## cubic AlGa$_7$Sb$_8$ in No. 216, $\mathrm{C_{Sb}}$ center
ML-r2SCAN+rVV10 with HSE06 band edges results
remark: further charges may be stable
(0/-) level relative to the valence band maximum: 0.02 eV

## orthorhombic CuBSe$_2$ in No. 33, $\mathrm{N_{Se}}$ center
ML-HSE06 hybrid DFT results
remark: further charges may be stable
(0/-) level relative to the valence band maximum: 0.05 eV

## orthorhombic AlSr$_3$Sb$_3$ in No. 64, $\mathrm{Mg_{Al}}$ center
ML-HSE06 hybrid DFT results
remark: further charges may be stable
(0/-) level relative to the valence band maximum: 0.02 eV

## monoclinic Pr$_2$Si$_2$S$_7$ in No. 14, $\mathrm{Pr_{i}}$ center
ML-HSE06 hybrid DFT results
remark: further charges may be stable; 4f levels left out
(0/-) level relative to the valence band maximum: 3.10 eV

## rhombohedral ScBiTe$_3$ in No. 160, $\mathrm{Cr_{Bi}}$ center
ML-HSE06 hybrid DFT results
remark: further charges may be stable
(0/-) level relative to the valence band maximum: 0.42 eV

## tetragonal Zn$_2$BaO$_2$ in No. 141, $\mathrm{H_{i}}$ center
ML-HSE06 hybrid DFT results
remark: further charges may be stable
(0/-) level relative to the valence band maximum: 1.90 eV

## monoclinic HgCu$_2$SiTe$_3$Se in No. 8, $\mathrm{Li_{Hg}}$ center
ML-r2SCAN+rVV10 with HSE06 band edges results
remark: further charges may be stable
(0/-) level relative to the valence band maximum: 0.02 eV

## monoclinic C$_8$H$_4$CaO$_4$ in No. 14, $\mathrm{V_{Ca}}$ center
ML-r2SCAN with HSE06 band edges results
remark: further charges may be stable
(0/-) level relative to the valence band maximum: 1.34 eV

## monoclinic Fe$_2$Mn$_5$S$_8$ in No. 3, $\mathrm{S_{Mn}}$ center
ML-r2SCAN+rVV10 with HSE06 band edges results
remark: further charges may be stable
(0/-) level relative to the valence band maximum: 1.24 eV

## rhombohedral CaSiB$_2$O$_6$ in No. 148, $\mathrm{Li_{Ca}}$ center
ML-r2SCAN with HSE06 band edges results
remark: further charges may be stable
(0/-) level relative to the valence band maximum: 1.82 eV

## cubic RhPSe in No. 198, $\mathrm{As_{Se}}$ center
ML-HSE06 hybrid DFT results
remark: further charges may be stable
(0/-) level relative to the valence band maximum: 0.00 eV

## orthorhombic MgSeO$_3$ in No. 62, $\mathrm{Cl_{O}}$ center
ML-r2SCAN with HSE06 band edges results
remark: further charges may be stable
(0/-) level relative to the valence band maximum: 4.05 eV